Machine-learning estimates, not calculations

PdHg(110)/CoPt(101) was studied in surrogate r2SCAN+rVV10, where its work of interfacial separation equals 2.6 J/m2.

Nb5Se4(110)/SiO2(001) (I-42d) was studied in surrogate r2SCAN+rVV10 (remark: this method failed a lab check: work of separation), where its work of interfacial separation equals 1.3 J/m2.

Cr(110) on KBr(110) (rock salt structure) was studied in surrogate r2SCAN+rVV10 (remark: this method failed a lab check: a work of adhesion's change between two substrates), where its work of separation (WoS) equals 0.5 J/m2.

Within surrogate r2SCAN+rVV10, TlI(010)/Ca2Sn(100) is found to have a work of interfacial separation of 0.8 J/m2.

Within surrogate r2SCAN+rVV10, Cu3Sn(021)/ZrB2(10-11) is found to have a work of interfacial separation of 2.8 J/m2.

Within surrogate r2SCAN+rVV10, Ni3P(100)/NdSe(100) is found to have a work of interfacial separation of 2.4 J/m2.

Within surrogate r2SCAN+rVV10, YZn(111)/AlPO4(0001) (remark: this method failed a lab check: work of separation) is found to have a work of interfacial separation of 2.6 J/m2.

Im-3m Fe(110) on Fm-3m PbSe(111) was studied in surrogate r2SCAN+rVV10 (remark: this method failed a lab check: work of separation), where its work of interfacial separation equals 0.8 J/m2.

HfO2(010) (Pbca)/CdP2(100) was studied in surrogate r2SCAN+rVV10, where its work of interfacial separation equals 1.1 J/m2.

Within surrogate r2SCAN+rVV10, F-43m InP(100) on P42/mnm FeF2(101) is found to have a work of interfacial separation of 0.6 J/m2.

CoAl(110)/LiCl(100) was studied in surrogate r2SCAN+rVV10 (remark: this method failed a lab check: work of separation), where its work of interfacial separation equals 0.3 J/m2.

Within surrogate r2SCAN+rVV10, MgAg(111)/TiB2(0001) is found to have a work of interfacial separation of 3.2 J/m2.

Within surrogate r2SCAN+rVV10, Ta2C(10-10)/PtGe2(101) is found to have a work of interfacial separation of 4 J/m2.

Within surrogate r2SCAN+rVV10, Fm-3m La(100) on Pm-3m PrMg(100) is found to have a work of interfacial separation of 1.6 J/m2.

I4/mmm VNi3(001) on P6422 TaSi2(10-10) was studied in surrogate r2SCAN+rVV10, where its work of interfacial separation equals 4.3 J/m2.

NiSi2(111)/GeSe(100) was studied in surrogate r2SCAN+rVV10 (remark: this method failed a lab check: work of separation), where its work of interfacial separation equals 0.7 J/m2.